Estimates from a network trained on simulations

ML-r²SCAN with HSE06 band edges gives the Mn(Zr) defect in cubic ordered Zr₀.₇₅Ti₀.₂₅O₂ (space group Ia-3) (optimal growth conditions for forming the defect) (remark: further charges may be stable) a formation energy with the Fermi level at midgap of 1.1 eV.

ML-r²SCAN+rVV10 with HSE06 band edges gives the Zrᵢ defect in trigonal O₂Zr (space group P-3m1) (remark: further charges may be stable) an E(+1/0) - E_VBM of 4.7 eV.

ML-r2SCAN gives As and Ni on each other's sites in SrNi2As2 (space group I4/mmm) (charge: 0) a swap energy ΔE_swap for two nearby atoms of 2.6 eV.

ML-r²SCAN+rVV10 predicts that tetragonal Ag₂F₈LuNa (space group I422) has a B0 of 76 GPa.

ML-r²SCAN+rVV10 predicts that CoAl(110) on RhSi(001) (FeSi structure) (remark: this method failed a lab check) has a work of interfacial separation per unit area of 3.3 J/m2.

ML-r2SCAN predicts that monoclinic C₄NNbTi₄ (space group C2/m) has a B0 of 282 GPa.

ML-r²SCAN+rVV10 gives the tetragonal AuCuHf (103) surface (space group P4/nmm) a WF of 4.4 eV.

ML-r2SCAN gives monoclinic H₆Li₂O₆Pb (space group P2₁/c) a B0 of 45 GPa.

ML-r²SCAN with HSE06 band edges predicts that PdCu3 on AlGaN2(0001) (remark: this method failed a lab check) has a Schottky barrier to the conduction band of 2.0 eV.

ML-HSE06+SOC predicts that In₀.₉₃₇₅Al₀.₀₆₂₅As₀.₁₈₇₅P₀.₈₁₂₅/Al₀.₄₃₇₅Ga₀.₅₆₂₅As₀.₄₃₇₅Sb₀.₅₆₂₅, (001) orientation, at the in-plane lattice constant of In₀.₇₅Ga₀.₂₅As (remark: this method failed a lab check) has an Ec(Al₀.₄₃₇₅Ga₀.₅₆₂₅As₀.₄₃₇₅Sb₀.₅₆₂₅) - Ec(In₀.₉₃₇₅Al₀.₀₆₂₅As₀.₁₈₇₅P₀.₈₁₂₅) of 0.6 eV.

ML-HSE06 gives monoclinic AsIN₂RaSSr₅ (space group P2₁) an electronic contribution to the dielectric constant of 5.4.

ML-r²SCAN and r²SCAN+rVV10 predicts that trigonal Cd₆Ga₄In₂S₃Se₁₂ (space group P-3m1) has a static k value of 12.

ML-r2SCAN gives melt-quenched amorphous Si–Ba–Ti–O (19.6 at.% Si, 8.7 at.% Ba, 8 at.% Ti and 63.8 at.% O) (remark: a learned potential made the glass) a static dielectric constant of 10.

ML-HSE06 with spin-orbit coupling predicts that triclinic Hf₂MnS₆Sr (space group P-1) has a predicted energy gap of 2.0 eV.

ML-r²SCAN+rVV10 with HSE06 band edges predicts that P-3m1 CaMg2N2(0001) on P63/mmc SrAgP(10-10) has an Ev(CaMg₂N₂) - Ev(SrAgP) of -1.0 eV.

ML-r²SCAN+rVV10 gives monoclinic FeHSe (space group P2₁/c) an isotope-pure κph at T = 300 K, averaged over directions (BTE, r2SCAN) of 6 W/m·K.

ML-HSE06 gives orthorhombic CoCrO₄ (space group Cmcm) an electronic contribution to the dielectric constant of 4.6.

ML-r2SCAN gives the (31-1) surface of Ca3B2N4 (space group C2/m) an ionization energy of 3.8 eV.

ML-r2SCAN gives the Al(La) alloy at 750 K a free energy of grain boundary segregation of -1.8 eV.

ML-r²SCAN+rVV10 predicts that a lead (111) coating on molybdenum dioxide (010) (remark: this method failed a lab check) has a work of interfacial separation per unit area of 0.5 J/m2.

ML-r2SCAN gives Ti in hcp Co at 400 K a free energy of grain boundary segregation of -0.3 eV.

ML-r²SCAN+U gives the orthorhombic FeO₄S (110) surface (space group Pnma) (from the bulk band edges) an ionization energy of 7.1 eV.

ML-r²SCAN+rVV10 gives the trigonal Ge₃Se₄Si₂Te₃Y₁₂ (11-20) surface (space group P3m1) a γ_surf of 1.1 J/m2.

ML-r²SCAN+rVV10 gives monoclinic C₄H₁₄O₆P₂Sn (space group P2₁/c) an effective mass of a hole (m*h) of 7 m_e.